* CaLaCo2 (space group Amm2, orthorhombic): ML-DFT-r2SCAN predicted energy band gap 0.00 eV
* wurtzstannite Cu2ZnSnS4, Br_S, growth conditions giving the lowest defect formation energy: ML-r2SCAN with HSE06 band edges (remark: further charges may be stable) defect formation energy at mid-gap 1.01 eV
* cubic Al(100)/trigonal Li2ZrF6(10-11): ML-r2SCAN+rVV10 with HSE06 band edges (remark: this method failed a lab check) electron injection barrier 1.20 eV
* Li5AsO (space group Pnma, orthorhombic): ML-r2SCAN+rVV10 (remark: without LO-TO splitting) maximum zone-center phonon frequency (no LO-TO splitting) 636 1/cm
* Sr2Ga2O5 (space group Pbca, orthorhombic): ML-DFT-HSE06 predicted energy band gap 4.75 eV
* Na3Cd4SbS8 (space group P-43m, cubic): ML-GW (G0W0 from HSE06) predicted energy band gap 2.43 eV
* PtB2 (space group P6_3/mmc, hexagonal): ML-DFT-r2SCAN direction-averaged coefficient of linear thermal expansion (CLTE) at 300 K 6.9 ppm/K
* orthorhombic CuTe(001) on monoclinic Cu2SiSe3(010): ML-r2SCAN+rVV10 (remark: this method failed a lab check) work of interfacial separation 0.24 J/m²
* In0.1875Ga0.8125As0.0625Sb0.9375/AlP interface, (001) orientation, at the in-plane lattice constant of InP: ML-HSE06 with spin–orbit coupling (remark: this method failed a lab check) band offset VBM(In0.1875Ga0.8125As0.0625Sb0.9375) − VBM(AlP) 1.51 eV
* amorphous La0.9Zr0.1OxNy (N/(N+O) = 0.5): ML-r2SCAN+rVV10 (remark: a learned potential made the glass) material density 6.01 g/cm3
* NbCr2/InAs(110) interface: ML-r2SCAN with HSE06 band edges (remark: this method failed a lab check) electron injection barrier -0.45 eV
* SrCrIn4Bi2Se11 (space group C2/c, monoclinic): ML-r2SCAN+rVV10 predicted energy band gap 0.16 eV
* amorphous P0.8Sc0.2O2.3 on monolayer MoTe2: ML-r2SCAN with hybrid band edges (remark: a learned potential made the glass; this method failed a lab check) band offset CBM(P0.8Sc0.2O2.3) − CBM(MoTe2) 2.31 eV
* AuBSe2 (space group Pna2_1, orthorhombic), H_i, growth conditions giving the lowest defect formation energy: ML-r2SCAN with HSE06 band edges (remark: further charges may be stable) defect formation energy at mid-gap 1.14 eV
* Sr2In3AlAs4 (space group P3m1): ML-DFT-r2SCAN bulk modulus B_0 51.1 GPa
* Co(0001) deposited on rock salt-type KBr(110): ML-r2SCAN+rVV10 (remark: this method failed a lab check) work of separation (WoS) 0.52 J/m²
* amorphous S59Sb28Si13: ML-r2SCAN+D3 (remark: a learned potential made the glass) form. energy -0.36 eV per atom
* amorphous H19N56Zr25 (ρ = 2.129 g/cm³): ML-r2SCAN+rVV10 (remark: a learned potential made the glass) energy of formation from the elements -1.28 eV per atom
* Bi2Te3 (space group C2/m), interstitial Cu: ML-DFT-HSE06 (remark: further charges may be stable) trap level E_t − E_v (+1/0) 0.55 eV
* RuY electrode on a-HfO2: ML-DFT-r2SCAN (remark: a learned potential made the glass) unrelaxed W_sep 3.25 J/m²
* amorphous Si0.73Al0.27OxNy (N/(N+O) = 0.45): ML-DFT-r2SCAN (remark: a learned potential made the glass) static dielectric constant 7.10
* monolayer BiOBr in contact with VTe2: ML-r2SCAN+rVV10 with HSE06 band edges (remark: this method failed a lab check) electron injection barrier -0.01 eV
* W with Al in solid solution (800 K): ML-DFT-r2SCAN grain boundary segregation free energy -0.54 eV
* LaScWO6 (space group P312, trigonal): ML-DFT-r2SCAN formation energy per atom -3.24 eV per atom
* Sr10ZnGe5 (space group I422), (112) surface: ML-DFT-r2SCAN surface energy σ 0.57 J/m²
* ordered Mg0.75Cd0.25Te(100) surface (space group P-43m, cubic): ML-RPBE RPBE-calculated hydrogen adsorption energy ΔE_H* 1.53 eV
* BaNd2CuS5 (space group Cc, monoclinic): ML-DFT-r2SCAN (remark: without LO-TO splitting) maximum zone-center phonon frequency (no LO-TO splitting) 341 1/cm
* GdCu5Sn2 (space group Immm): ML-DFT-r2SCAN Drude plasma energy ħΩ_p 4.77 eV
* orthorhombic Li3PO4(101) on orthorhombic SrGd2O4(001): ML-r2SCAN+rVV10 (remark: this method failed a lab check) work of interfacial separation 1.08 J/m²
* Cu2FeSnS4 (space group I-42m), Cu migration by the vacancy mechanism, charge: 1, path: the easiest: ML-HSE06 on a learned potential's paths E_mig 0.95 eV
* amorphous Al0.82Ge0.18O1.59: ML-r2SCAN+rVV10 (remark: a learned potential made the glass) Young's modulus E 149 GPa
* amorphous Si0.66Al0.26Ta0.08OxNy (N/(N+O) = 0.28): an ML model of a learned potential mass density ρ_m 3.14 g/cm3